These calculated values have been blurred a little, so none is exact.

Our approximate r2SCAN estimate of the total energy with the impurity replacing Si in the first atomic layer of Si minus that with it at the main interface site for substitutional Al on Ge or Si sites at the Si₀.₇₅Ge₀.₂₅/Si(110) interface (1.19×10¹⁴ per cm²) (remark: the alloy is an ordered stand-in) is about 0.1 eV.
In the approximate HSE06 description of In substituting for Zn adjacent to a missing Zn atom (In_Zn–v_Zn) in zinc-blende ZnSe (F4̄3m), the complex binding energy for Fermi level in the middle of the gap (energy cost of separating the pair) is 0.75 eV.
This section concerns the 2D heterostructure PtSTe/HfSe₂ (remark: this method failed a lab check: barrier for holes), whose valence band offset E_v(HfSe₂) − E_v(PtSTe) in approximate r2SCAN+rVV10 with HSE06 band edges is -0.9 eV.
Note that the approximate r2SCAN+rVV10 energy per unit area to separate the interface into unrelaxed slabs for a Cd (101̄0) contact to 1L MoSSe (S side down) is 1.04 J/m².
Q: What is the approximate r2SCAN upper limit on E_mig for (1 0 0) in-plane diffusion for Ge interstitial migration in orthorhombic disilicon dinitride oxide (Cmc2₁, neutral charge state)? A: about 3.61 eV.
The complex binding energy for neutral pair from neutral constituents (energy cost of separating the pair) that approximate HSE06 assigns to substitutional In adjacent to substitutional N (In_Si–N_Si) in diamond cubic silicon (Fd3̄m) is 2.45 eV.
We consider Ti alloyed with Ge (T = 850 K), for which the approximate r2SCAN segregation energy at the most favorable site is about 0.0 eV.
For the transition level ε(+1/+4) measured from the VBM of F substituting for O adjacent to N substituting for O (F_O–N_O) in rutile germanium dioxide (remark: F_O–N_O(+4) may not be converged), approximate r2SCAN yields -0.74 eV.
